# Neural-network predictions for possibly hypothetical materials

| formula | theory | remark | result |
|---|---|---|---|
| Si2CN4 (100) (Aea2) deposited on CaF2 (110) (Fm-3m) | ML-r2SCAN+rVV10 with HSE06 band edges | - | valence band offset of Si2CN4 with respect to CaF2 3.27 eV |
| PbSe (110) (Fm-3m) deposited on AlF3 (11-20) (R-3c) | ML-r2SCAN+rVV10 with HSE06 band edges | - | valence band offset of PbSe with respect to AlF3 7.04 eV |
| R-3m Sr3V2O8(0001) on Fm-3m HfO2(111) | ML-r2SCAN+rVV10 with HSE06 band edges | - | valence band offset of Sr3V2O8 with respect to HfO2 0.20 eV |
| Si (100) (Fd-3m) deposited on InGaO3 (11-20) (P6_3/mmc) | ML-r2SCAN+rVV10 with HSE06 band edges | - | valence band offset of Si with respect to InGaO3 3.07 eV |
| LaCuO2 (01-12) (R-3m) deposited on ThO2 (100) (P4_2/mnm), coincidence cell 3 | ML-r2SCAN+rVV10 with HSE06 band edges | - | valence band offset of LaCuO2 with respect to ThO2 1.22 eV |
| CdSe (100) (F-43m) deposited on ZnF2 (101) (P4_2/mnm) | ML-r2SCAN+rVV10 with HSE06 band edges | - | valence band offset of CdSe with respect to ZnF2 3.53 eV |
| AlGa3N4 (010) (Cm) [wurtzite (11-20)] deposited on Si (110) (Fd-3m) | ML-r2SCAN+rVV10 with HSE06 band edges | - | valence band offset of AlGa3N4 with respect to Si -2.04 eV |
| MgB7 (010) (Imma) deposited on FeAs2 (101) (Pnnm) | ML-r2SCAN+rVV10 with HSE06 band edges | - | valence band offset of MgB7 with respect to FeAs2 -0.33 eV |
| Na2Se (111) (Fm-3m) deposited on Ta2O5 (110) (C2/c), coincidence cell 2 | ML-r2SCAN+rVV10 with HSE06 band edges | - | valence band offset of Na2Se with respect to Ta2O5 1.60 eV |
| Ba2ZnN2 (001) (I4/mmm) deposited on AlAs (110) (F-43m) | ML-r2SCAN+rVV10 with HSE06 band edges | - | valence band offset of Ba2ZnN2 with respect to AlAs 1.29 eV |
| Fm-3m MgSe(100) on I4/mmm Ca2ZnN2(001) | ML-r2SCAN+rVV10 with HSE06 band edges | - | valence band offset of MgSe with respect to Ca2ZnN2 -0.77 eV |
| Bi2O2Se (103) (I4/mmm) deposited on ZnF2 (100) (P4_2/mnm) | ML-r2SCAN+rVV10 with HSE06 band edges | - | valence band offset of Bi2O2Se with respect to ZnF2 3.60 eV |
| PbS (100) (Fm-3m) deposited on BeTe (110) (F-43m) | ML-r2SCAN+rVV10 with HSE06 band edges | - | valence band offset of PbS with respect to BeTe 0.15 eV |
| R-3m AgScO2(01-12) on F-43m InP(110) | ML-r2SCAN+rVV10 with HSE06 band edges | - | valence band offset of AgScO2 with respect to InP -1.22 eV |
| I-43m Li3NbO4(110) on Pn-3m Cu2O(111) | ML-r2SCAN+rVV10 with HSE06 band edges | - | valence band offset of Li3NbO4 with respect to Cu2O -2.86 eV |
| MgMoO4 (110) (C2/m) deposited on La2GeI2 (0001) (R-3m) | ML-r2SCAN+rVV10 with HSE06 band edges | - | valence band offset of MgMoO4 with respect to La2GeI2 -2.76 eV |
| BAs (111)B (F-43m) deposited on Sr4P2O (001) (I4/mmm) | ML-r2SCAN+rVV10 with HSE06 band edges | - | valence band offset of BAs with respect to Sr4P2O 0.98 eV |
| CaO2 (001) (I4/mmm) deposited on Ca2Si (100) (Pnma), coincidence cell 2 | ML-r2SCAN+rVV10 with HSE06 band edges | - | valence band offset of CaO2 with respect to Ca2Si -2.85 eV |
| YCrO3 (110) (Pnma) deposited on Sr3SiO (010) (Pnma), coincidence cell 3 | ML-r2SCAN+rVV10 with HSE06 band edges | - | valence band offset of YCrO3 with respect to Sr3SiO -3.07 eV |
| C2/m NiPS3(001) on Imma SiB3(010) | ML-r2SCAN+rVV10 with HSE06 band edges | - | valence band offset of NiPS3 with respect to SiB3 -0.32 eV |
| Pnnm OsP2(101) on Amm2 BaTiO3(010) | ML-r2SCAN+rVV10 with HSE06 band edges | - | valence band offset of OsP2 with respect to BaTiO3 2.81 eV |
| ZrO2 (001) (P4_2/nmc) deposited on ThO2 (111) (Fm-3m) | ML-r2SCAN+rVV10 with HSE06 band edges | - | valence band offset of ZrO2 with respect to ThO2 -0.65 eV |
| SrBr2 (110) (P4/n) deposited on Cu2CdGeS4 (010) (Pmn2_1) | ML-r2SCAN+rVV10 with HSE06 band edges | - | valence band offset of SrBr2 with respect to Cu2CdGeS4 -1.41 eV |
| PtAs2 (110) (Pa-3) deposited on AlGaN2 (100) (Pmc2_1) [wurtzite (11-20)] | ML-r2SCAN+rVV10 with HSE06 band edges | - | valence band offset of PtAs2 with respect to AlGaN2 1.83 eV |
| CaSe (100) (Fm-3m) deposited on ZrO2 (110) (Fm-3m) | ML-r2SCAN+rVV10 with HSE06 band edges | - | valence band offset of CaSe with respect to ZrO2 2.28 eV |
| Cmc21 SrBi2Ta2O9(100) on F-43m SiC(100) | ML-r2SCAN+rVV10 with HSE06 band edges | - | valence band offset of SrBi2Ta2O9 with respect to SiC -1.28 eV |
| TlInSe2 (100) (I4/mcm) deposited on Cu2CdSiTe4 (001) (I-42m) | ML-r2SCAN+rVV10 with HSE06 band edges | - | valence band offset of TlInSe2 with respect to Cu2CdSiTe4 -1.02 eV |
| KLaO2 (0001) (R-3m) deposited on HfSe2 (0001) (P-3m1) | ML-r2SCAN+rVV10 with HSE06 band edges | - | valence band offset of KLaO2 with respect to HfSe2 0.13 eV |
| PbTiO3 (110) (Pm-3m) deposited on Cu3VSe4 (100) (P-43m) | ML-r2SCAN+rVV10 with HSE06 band edges | - | valence band offset of PbTiO3 with respect to Cu3VSe4 -0.96 eV |
| Ba2ZnN2 (001) (I4/mmm) deposited on InAs (110) (F-43m) | ML-r2SCAN+rVV10 with HSE06 band edges | - | valence band offset of Ba2ZnN2 with respect to InAs 0.49 eV |
| P-3m1 Sm2O2Se(01-11) on P21/c LaTaO4(100) | ML-r2SCAN+rVV10 with HSE06 band edges | 4f levels left out | valence band offset of Sm2O2Se with respect to LaTaO4 2.53 eV |
| ScAlO3 (100) (Pnma) deposited on YScO3 (100) (Pnma) | ML-r2SCAN+rVV10 with HSE06 band edges | - | valence band offset of ScAlO3 with respect to YScO3 -0.27 eV |